{"compound": "Ag5Ru2", "space_group": "P2_1", "system": "(10-1) facet", "method": "ML-r2SCAN meta-GGA", "r2SCAN Ead(NH3) [eV]": -0.6}